Estimated by a model fitted to DFT

SiC [F-43m], Y on the Si site paired with a Si vacancy in the -2 charge state, 3C by estimated HSE06 => migration barrier 4.35 eV